Machine-learning estimates, not calculations

Within ML-r²SCAN+rVV10, a ferroelectric orthorhombic ZrO₂(100)/BeS(100) junction is found to have a work of separation per unit area of 2.1 J m⁻².
Within ML-r²SCAN+rVV10, a KLuS₂(101̄4)/RbH(110) junction is found to have a work of separation per unit area of 0.5 J m⁻².
Within ML-r²SCAN+rVV10, a TaGe₂(0001)/cubic CuI(111)A junction (remark: this method failed a lab check: work of separation) is found to have a work of separation per unit area of 1 J m⁻².
a Tm(0001)/GeS(100) junction was studied in ML-r²SCAN+rVV10 (remark: this method failed a lab check: work of separation), where its work of separation per unit area equals 2.5 J m⁻².
Fm-3m NdTe(100) on I23 Bi12SiO20(100) was studied in ML-r²SCAN+rVV10 (remark: this method failed a lab check: work of separation), where its work of separation per unit area equals 1.5 J m⁻².
a SiC₂N₄(110)/ThO₂(110) junction was studied in ML-r²SCAN+rVV10, where its work of separation per unit area equals 0.7 J m⁻².
a BiTi₈O₇(010)/YCo₅(101̄0) junction was studied in ML-r²SCAN+rVV10, where its work of separation per unit area equals 2.7 J m⁻².
Within ML-r²SCAN+rVV10, a ThNi₂(101̄0)/Ba₂ZnSb₂(110) junction (remark: this method failed a lab check: work of separation) is found to have a work of separation per unit area of 1.6 J m⁻².